Output of a DFT surrogate for possibly hypothetical materials (not calculations):

When a VZn3/4H-SiC(000-1) Schottky contact is calculated with ML-r²SCAN with HSE06 band edges (remark: this method failed a lab check), the electron barrier is 1.70 eV.
When Ca4ZnSbP2 (space group #187) is calculated with ML-r2SCAN meta-GGA, the estimated band gap is 0.00 eV.
When SrBeSi3O8 (space group C2) is calculated with ML-r2SCAN meta-GGA, the static dielectric constant is 7.1.
When a-Si-Al-Ti-O (cation ratio Si:Al:Ti = 82:9:9) is calculated with ML-r2SCAN meta-GGA (remark: a learned potential made the glass), the static dielectric constant is 4.46.